Surrogate-model predictions

Calculations on Ag on Hf's site next to Ta on Hf's site in HfZrO4 (Pc) (an ordered alloy) with surrogate HSE06 (remark: shallow levels aren't counted) yield a transition level above valence band (-4/-6) of 5.48 eV. With ML-HSE06, we obtain for a Be atom at an interstitial site beside Cl at an O site in hexagonal La2O3 (remark: shallow levels aren't counted) a transition level for +5/+3 relative to the VBM of 0.27 eV.